At the ML-r²SCAN+rVV10 with HSE06 band edges level, a film of LuPO4(100) on Ba2ZrO4(001) shows a band offset VBM(LuPO4) − VBM(Ba2ZrO4) of -1.68 eV.
According to ML-HSE06 + spin-orbit coupling, the interface of Cd0.25Mg0.75S with AlAs grown on InP(001) (remark: this method failed a lab check) has a band offset CBM(AlAs) − CBM(Cd0.25Mg0.75S) of 0.02 eV.
According to ML-HSE06 + spin-orbit coupling, the interface of Zn0.75Mg0.25Se0.25Te0.75 with GaAs0.1875Sb0.8125 grown on CdSe(001) (remark: this method failed a lab check) has a band offset VBM(Zn0.75Mg0.25Se0.25Te0.75) − VBM(GaAs0.1875Sb0.8125) of -0.98 eV.
At the ML-r2SCAN meta-GGA level, the a-SiO2/a-HfO2 heterostructure with a ternary oxide interlayer of 75 cation% Al and 25 cation% Y (remark: a learned potential made the glass; this method failed a lab check; the HfO2 is largely crystalline) shows a gate threshold voltage shift of -0.021 V.
At the ML-r2SCAN meta-GGA level, tungsten dissolved at low concentration in fcc Cu shows a solution energy E_sol (elemental solute reference) of 2.58 eV.
At the ML-r²SCAN+rVV10 level, the PtI2 bilayer (remark: this method failed a lab check) shows an ideal work of separation of 0.313 J/m^2.
At the ML-r2SCAN meta-GGA level, Rb2LiAlF6 in Fm-3m shows a Tr(κL)/3 of the isotopically pure material at room temperature (BTE, r2SCAN functional) of 2.42 W/m·K.
At the ML-r2SCAN meta-GGA level, Ta80B20 glass (at.%) (remark: a learned potential made the glass) shows a per-atom formation energy of -0.06 eV/atom.